Within ML-r2SCAN meta-GGA, LiCd2AlO4 (I-42m, #121) is found to have a hole mass of 2.1 m_e.

Within ML-r2SCAN+rVV10, MnSbSe2I (C2/m) is found to have a hole mass of 1.0 m_e.